ML-r2SCAN meta-GGA predicts that Ca6Mn18In3P3Au2 (P2/m, No. 10) has an ωp of 1.50 eV.

ML-r2SCAN meta-GGA predicts that Ba2Sr2Pd (P4/mmm, No. 123) has an ωp of 2.37 eV.

ML-r2SCAN meta-GGA gives Hf3Mn11Al2Si3C6 (Cm, No. 8) an ωp of 1.44 eV.

ML-r2SCAN meta-GGA gives Sc3Al5 (I4/mmm, No. 139) an ωp of 3.85 eV.

ML-r2SCAN meta-GGA gives Zr3TaV8 (R3m, No. 160) an ωp of 2.58 eV.

ML-r2SCAN meta-GGA gives Sc4AsS3 (Cmmm, No. 65) an ωp of 4.71 eV.

ML-r2SCAN meta-GGA gives Ba3Ti2Mn3Cu3Ge7 (R3m, No. 160) an ωp of 1.67 eV.

ML-r2SCAN meta-GGA gives Sc3SbAs2 (P4mm, No. 99) an ωp of 2.64 eV.

ML-r2SCAN meta-GGA gives CrRu5Ga4 (P4/mmm, No. 123) an ωp of 5.05 eV.

ML-r2SCAN meta-GGA predicts that La4ZnCoGe64Pt (P4mm, No. 99) has an ωp of 1.73 eV.

ML-r2SCAN meta-GGA predicts that HfTiPd (Cmcm, No. 63) has an ωp of 3.69 eV.

ML-r2SCAN meta-GGA predicts that NbAuBi (P-6, No. 174) has an ωp of 2.89 eV.